Values estimated by a neural network for materials that may not exist (not first-principles results):

bilayer NbS2I2 by ML-r2SCAN+rVV10 (remark: this method failed a lab check) → work of separation 0.225 J/m²
amorphous Hf56Al27La17 oxide by ML-r2SCAN with HSE06's shift (remark: a learned potential made the glass; this method failed a lab check) → estimated Tauc gap 5.66 eV
As4S3 (R-3m), (10-17) surface plane by ML-r2SCAN+D4 → work function 4.76 eV
CoCuGe2 (P2_1), (001) surface plane by ML-DFT-r2SCAN → work function 4.61 eV
MgCoAs2O7 (P1) by ML-r2SCAN+U → bulk modulus 100 GPa
Tb/α-Ga2O3(0001) Schottky junction by ML-r2SCAN with HSE06 band edges (remark: this method failed a lab check; 4f levels left out) → electron barrier -0.01 eV
K/β-Ga2O3(010) Schottky junction by ML-DFT-r2SCAN → interface energy 0.17 J/m²
TiCoSb(110) (F-43m) on a PtCoO2(0001) (R-3m) substrate by ML-r2SCAN+rVV10 (remark: this method failed a lab check) → work of separation 5.36 J/m²
BaW2TeO9 (P2_1), H_{i} defect by ML-r2SCAN with HSE06 band edges (remark: further charges may be stable) → transition level above valence band (0/-1) 4.02 eV
Ccce AuSn4(001) on Pm-3m RbHgF3(100) by ML-r2SCAN+rVV10 (remark: this method failed a lab check) → work of separation 1.54 J/m²
amorphous Ge87Co8Hf5 oxide by ML-r2SCAN+rVV10 (remark: a learned potential made the glass) → formation energy -1.82 eV/atom
HgSb2 (P-3m1) by ML-PBEsol+SOC → resistivity at 300 K 24.2 μΩ cm
YPtCu (Cmcm), (201) surface plane by ML-RPBE → adsorption energy of C by RPBE 3.10 eV
LuIn(BO3)2 (R-3), at 300 kelvin by ML-DFT-r2SCAN → isotopically pure lattice thermal conductivity 10.6 W/(m K)
BaZr3F (P-3m1) by ML-DFT-r2SCAN → shear modulus 26.5 GPa
K4PbO4 (P-1) by ML-DFT-r2SCAN → electronic permittivity by r2SCAN 2.94